Surrogate-model predictions

Task: estimate the ML-predicted r²SCAN+rVV10 result for WB2(0001) on top of YCu5(10-10).
Answer: ideal work of separation (W_sep) 3.57 J/m2

Q: What does ML-predicted r²SCAN+rVV10 give for Ti5Al2C3(0001) on top of Cr3C(011)?
A: The ideal work of separation (W_sep) is 4.59 J/m2.

Q: What does ML-predicted r²SCAN+rVV10 give for LuMg(110) on top of monoclinic Al2O3(100) (remark: this method failed a lab check: work of separation)?
A: The ideal work of separation (W_sep) is 0.83 J/m2.

Task: estimate the ML-predicted r²SCAN+rVV10 result for P4/nmm WO3(001) on I-42m Cu2CdSnS4(001).
Answer: ideal work of separation (W_sep) 0.43 J/m2

Q: What does ML-predicted r²SCAN+rVV10 give for C2/m Ta2Te3(20-1) on Fm-3m BaTe(100) (remark: this method failed a lab check: work of separation)?
A: The ideal work of separation (W_sep) is 0.37 J/m2.

Task: estimate the ML-predicted r²SCAN+rVV10 result for Cr(110) on top of Cs2P3(111) (remark: this method failed a lab check: work of separation).
Answer: ideal work of separation (W_sep) 1.5 J/m2

Task: estimate the ML-predicted r²SCAN+rVV10 result for Ti3AlC(100) on top of TiO2(100) (P42/mnm) (remark: this method failed a lab check: work of separation).
Answer: ideal work of separation (W_sep) 2.21 J/m2

Q: What does ML-predicted r²SCAN+rVV10 give for Mo3Si(111) on top of TaVO5(010) (remark: this method failed a lab check: work of separation)?
A: The ideal work of separation (W_sep) is 2.27 J/m2.

Q: What does ML-predicted r²SCAN+rVV10 give for Ir2Si(001) on top of Pt(100)?
A: The ideal work of separation (W_sep) is 4.11 J/m2.

Task: estimate the ML-predicted r²SCAN+rVV10 result for Pm-3m Ni3Si(110) on Fm-3m LuS(100).
Answer: ideal work of separation (W_sep) 2.73 J/m2

Task: estimate the ML-predicted r²SCAN+rVV10 result for MgBr2(0001) on top of SrIn2O4(101).
Answer: ideal work of separation (W_sep) 0.22 J/m2

Q: What does ML-predicted r²SCAN+rVV10 give for Ta2B(001) on top of K(100)?
A: The ideal work of separation (W_sep) is 1.14 J/m2.